Estimates from a network trained on simulations for possibly hypothetical materials:

We ran ML-r²SCAN+rVV10 on ML SnS2 contacted by Ti2CCl2 and found that its unrelaxed work of separation W_sep is 0.23 J/m2. When the junction between SrxPb1−xSnO3 (x = 0.5) and KxAg1−xTaO3 (x = 0.5) grown on BiInO3(001) is calculated with an ML model of a dielectric-dependent hybrid + SOC (remark: this method failed a lab check), the valence band offset ΔE_v (positive if lower in K0.5Ag0.5TaO3) is 0.21 eV. When BaMgV3F15 (space group P21) is calculated with ML-r²SCAN+U (remark: without LO-TO splitting), the top zone-centre optical mode is 713 cm⁻¹. We ran ML-DFT (r2SCAN) on niobium ruthenium boride (Nb2RuB2) (space group P4/mbm, No. 127) and found that its bulk modulus B_0 is 284 GPa. We ran ML-HSE06 + SOC on the junction between Hg0.125Zn0.875S0.1875Se0.8125 and In0.1875Al0.8125As0.0625P0.9375 grown on GaAs(001) (remark: this method failed a lab check) and found that its valence band offset ΔE_v (positive if lower in In0.1875Al0.8125As0.0625P0.9375) is -0.08 eV. When monoclinic BiO2 (100) grown on tetragonal BaO2 (001) is calculated with ML-r²SCAN+rVV10 with HSE06 band edges, the valence band offset ΔE_v (positive if lower in BaO2) is -0.56 eV. When the ScNi2Ga/ZnO (000-1) interface is calculated with ML-r²SCAN with HSE06 band edges (remark: this method failed a lab check), the electron injection barrier is -0.07 eV. When Cu0.1Si0.9 glass is calculated with ML-DFT (r2SCAN) (remark: a learned potential made the glass; the modulus is about 15% above a fully relaxed glass's), the Young's modulus is 101 GPa.